| crystal | space group | method | result |
|---|---|---|---|
| LaPdMo | F-43m | ML-r²SCAN, quasi-harmonic to first order | mean linear thermal expansion at 300 K by r2SCAN 10.8 10⁻⁶/K |
| RbHf4N5 | P1 | ML-r²SCAN, quasi-harmonic to first order | mean linear thermal expansion at 300 K by r2SCAN 7.2 10⁻⁶/K |
| AcBO3 | Pnma | ML-r²SCAN, quasi-harmonic to first order | mean linear thermal expansion at 300 K by r2SCAN 11.1 10⁻⁶/K |
| CaAl2O4 | P4122 | ML-r²SCAN, quasi-harmonic to first order | mean linear thermal expansion at 300 K by r2SCAN 6.8 10⁻⁶/K |
| K4Tl3ScO8 | R-3m | ML-r2SCAN | mean linear thermal expansion at 300 K 15.8 ppm/K |
| TiNbCu12O7 | R-3m | ML-r²SCAN, quasi-harmonic to first order | mean linear thermal expansion at 300 K by r2SCAN 6.2 10⁻⁶/K |
| manganese monogermanide | P2_13 | ML-r2SCAN | mean linear thermal expansion at 300 K 27.0 ppm/K |
| Be2CuPd3O6 | R-3m | ML-r²SCAN, quasi-harmonic to first order | mean linear thermal expansion at 300 K by r2SCAN 5.0 10⁻⁶/K |
| Y6FePd2 | P2_1/c | ML-r2SCAN | mean linear thermal expansion at 300 K 10.8 ppm/K |
| La32N31S | Pm-3m | ML-r²SCAN, quasi-harmonic to first order | mean linear thermal expansion at 300 K by r2SCAN 10.2 10⁻⁶/K |
| Rb3S3Br2ClO6 | C2 | ML-r²SCAN, quasi-harmonic to first order | mean linear thermal expansion at 300 K by r2SCAN 32.4 10⁻⁶/K |
| Li3Al2Sn4 | P-3m1 | ML-r²SCAN, quasi-harmonic to first order | mean linear thermal expansion at 300 K by r2SCAN 21.0 10⁻⁶/K |
| Co4Ca3Si2N6 | C2/m | ML-r²SCAN, quasi-harmonic to first order | mean linear thermal expansion at 300 K by r2SCAN 8.2 10⁻⁶/K |
| Co2HfSi | Fm-3m | ML-r²SCAN, quasi-harmonic to first order | mean linear thermal expansion at 300 K by r2SCAN 8.2 10⁻⁶/K |
| PbFeO3 | Pm-3m | ML-r²SCAN, quasi-harmonic to first order | mean linear thermal expansion at 300 K by r2SCAN 14.5 10⁻⁶/K |
| lanthanum phosphate | I4_1/a | ML-r²SCAN, quasi-harmonic to first order | mean linear thermal expansion at 300 K by r2SCAN 7.2 10⁻⁶/K |
| GaAl4P5 | Cmc21 | ML-r²SCAN+rVV10, quasi-harmonic to first order | mean linear thermal expansion at 300 K by r2SCAN 3.7 10⁻⁶/K |
| NaHgPSe4 | Cmcm | ML-r²SCAN, quasi-harmonic to first order | mean linear thermal expansion at 300 K by r2SCAN 24.7 10⁻⁶/K |
| Fe3Zr | Fm-3m | ML-r2SCAN | mean linear thermal expansion at 300 K 11.8 ppm/K |
| Ga7Ge2Rh7O24 | P-6 | ML-r2SCAN | mean linear thermal expansion at 300 K 5.0 ppm/K |
| Sr2CuIn8 | P4/mmm | ML-r²SCAN, quasi-harmonic to first order | mean linear thermal expansion at 300 K by r2SCAN 21.2 10⁻⁶/K |
| Zr3Cu2Ag2Pt3Au10 | Cm | ML-r2SCAN | mean linear thermal expansion at 300 K 13.4 ppm/K |
| C5H8O3S | P-1 | ML-r2SCAN | mean linear thermal expansion at 300 K 25.4 ppm/K |
| ZrZnIn2 | P4/mmm | ML-r²SCAN, quasi-harmonic to first order | mean linear thermal expansion at 300 K by r2SCAN 13.7 10⁻⁶/K |
| BaCaSi | P1 | ML-r2SCAN | mean linear thermal expansion at 300 K 14.4 ppm/K |
| magnesium gallate | Fd-3m | ML-r2SCAN | mean linear thermal expansion at 300 K 6.5 ppm/K |
| GeTe | Fm-3m | ML-r²SCAN+rVV10 | mean linear thermal expansion at 300 K 22.1 ppm/K |
| TiBi2 | Pnnm | ML-r²SCAN+rVV10, quasi-harmonic to first order | mean linear thermal expansion at 300 K by r2SCAN 12.5 10⁻⁶/K |
| Y2MgCu | R3c | ML-r²SCAN, quasi-harmonic to first order | mean linear thermal expansion at 300 K by r2SCAN 13.4 10⁻⁶/K |
| CoSc3 | Pm-3m | ML-r2SCAN | mean linear thermal expansion at 300 K 11.2 ppm/K |
| Cs3K3ZnO4 | P6_3mc | ML-r²SCAN, quasi-harmonic to first order | mean linear thermal expansion at 300 K by r2SCAN 24.5 10⁻⁶/K |
| Zn4As3 | Pnma | ML-r²SCAN, quasi-harmonic to first order | mean linear thermal expansion at 300 K by r2SCAN 13.9 10⁻⁶/K |